ML estimates for real and hypothetical materials (not first-principles results).

| Crystal | Symmetry | Theory | G-modulus [GPa] |
|---|---|---|---|
| orthorhombic BiSeS | Pnma | ML-r²SCAN | 15 |